Estimates for ideal, clean interfaces

1. TiIr3(110) (Pm-3m)/TbZn(110) (Pm-3m): ML-r²SCAN+rVV10 interfacial work of separation 4.28 J/m2
2. ZrSiS(001) (P4/nmm)/NiB(010) (Cmcm): ML-r²SCAN+rVV10 interfacial work of separation 0.94 J/m2